Learned estimates of DFT results for known or invented materials (not simulated directly):

6H-SiC(0001)/NiSi2 interface by ML-r²SCAN with HSE06 band edges (remark: this method failed a lab check) => barrier height ΦBn 0.82 eV
AlGaN2(0001)/AuIn2 interface by ML-r²SCAN with HSE06 band edges (remark: this method failed a lab check) => barrier height ΦBn 1.41 eV
NbS on 4H-SiC(000-1) by ML-r²SCAN with HSE06 band edges (remark: this method failed a lab check) => barrier height ΦBn 1.48 eV
Si(001)/ScRe2 interface, with segregated Mo by ML-r²SCAN with HSE06 band edges (remark: this method failed a lab check) => barrier height ΦBn 0.31 eV
O-terminated diamond(111)/LaZn5 interface by ML-r²SCAN with HSE06 band edges (remark: this method failed a lab check) => barrier height ΦBn 4.28 eV
PdZn on 6H-SiC(000-1) by ML-r²SCAN with HSE06 band edges (remark: this method failed a lab check) => barrier height ΦBn 1.08 eV
VNi2Ga on AlGaAs2(001) by ML-r²SCAN with HSE06 band edges (remark: this method failed a lab check) => barrier height ΦBn 0.79 eV
Pd2Ga on CdS(0001) by ML-r²SCAN with HSE06 band edges (remark: this method failed a lab check) => barrier height ΦBn 0.40 eV
AlGaN2(000-1)/Ti3Pd5 interface by ML-r²SCAN with HSE06 band edges (remark: this method failed a lab check) => barrier height ΦBn 1.80 eV
diamond(110)/NbIr interface by ML-r²SCAN with HSE06 band edges (remark: this method failed a lab check) => barrier height ΦBn 4.31 eV
GaN(000-1)/Nb2AlC interface by ML-r²SCAN with HSE06 band edges (remark: this method failed a lab check) => barrier height ΦBn 0.90 eV
HfC on Ge(111) by ML-r²SCAN with HSE06 band edges (remark: this method failed a lab check) => barrier height ΦBn 0.49 eV